Estimated by a model fitted to DFT

compound; method; remark; result
SrBi2Ta2O9(100)/CdO(100) interface; ML-r2SCAN+rVV10; -; work per unit area to separate the interface into two free surfaces 1.54 J/m^2
PtGe2(101)/Pt(111) interface; ML-r2SCAN+rVV10; -; work per unit area to separate the interface into two free surfaces 3.18 J/m^2
RbTbS2(10-14)/ferroelectric orthorhombic HfO2(110) interface; ML-r2SCAN+rVV10; -; work per unit area to separate the interface into two free surfaces 1.1 J/m^2
Co2MnSi(111)/Ta6S(001) interface; ML-r2SCAN+rVV10; -; work per unit area to separate the interface into two free surfaces 4.87 J/m^2
ZrCl2(0001)/hexagonal CdSe(0001)A interface; ML-r2SCAN+rVV10; -; work per unit area to separate the interface into two free surfaces 0.26 J/m^2
BaAl2O4(0001)/CuPN2(100) interface; ML-r2SCAN+rVV10; -; work per unit area to separate the interface into two free surfaces 1.95 J/m^2
KH(100)/BaAu2P4(001) interface; ML-r2SCAN+rVV10; -; work per unit area to separate the interface into two free surfaces 0.69 J/m^2
Nb5Se4(100)/SnO2(110) interface; ML-r2SCAN+rVV10; this method failed a lab check: work of separation; work per unit area to separate the interface into two free surfaces 0.53 J/m^2
CdCl2(0001)/InF3(0001) interface; ML-r2SCAN+rVV10; -; work per unit area to separate the interface into two free surfaces 0.1 J/m^2
R-3c Al2O3(11-23) on Pnma SrCaSi(001); ML-r2SCAN+rVV10; -; work per unit area to separate the interface into two free surfaces 1.76 J/m^2
ZnSe(110)/BaZrN2(001) interface; ML-r2SCAN+rVV10; -; work per unit area to separate the interface into two free surfaces 0.56 J/m^2
Al(111) coating on B-terminated YB2(0001); ML-r2SCAN+rVV10; this method has passed no lab check, and failed one on pairs that react; reversible work per unit area to separate the interface into two free surfaces 3.79 J/m^2